Crystal	Symmetry	System	Method	Median lifetime (heat carriers) [ps]
Cs₄La₃YO₈	R3̄m	at a temperature of 300 K	ML-r2SCAN	4.4
Rb₂BiMoO₄(NbO₄)	Ibca	at a temperature of 300 K	ML-r2SCAN	1.07
AgScHfS₄	Imma	at a temperature of 300 K	ML-r2SCAN	22.5
CePCl	R3̄m	at a temperature of 300 K	ML-r2SCAN+rVV10	15.0
rubidium hexachlorozirconate (Rb₂ZrCl₆)	Fm3̄m	at a temperature of 300 K	ML-r2SCAN+U+rVV10	1.92
IrF4	P21/c	at 300 K	ML-r2SCAN+U+rVV10	12.0
Li₂CuSiO₄	C2/c	at a temperature of 300 K	ML-r2SCAN	8.4
Cs3InS3	C2/m	at 300 K	ML-r2SCAN+rVV10	6.4